# Neural-network predictions for possibly hypothetical materials (not calculations)

## Mg(0001)/BiOI monolayer
ML-r²SCAN+rVV10 results
unrelaxed work of separation W_sep: 0.3 J/m2

## tetragonal FeGaSn in P4/nmm, No. 129, vacancy-mediated Fe self-diffusion, path: the easiest
ML-r²SCAN on a learned potential's paths results
diffusion barrier: 1.5 eV

## CuPd(110)/Al2O3(0001) (corundum type)
ML-r²SCAN+rVV10 with HSE06 band edges results
electron Schottky barrier: 5.5 eV

## monoclinic PtSi in P21/m, No. 11, (001) facet
ML-r²SCAN results
work function: 4.9 eV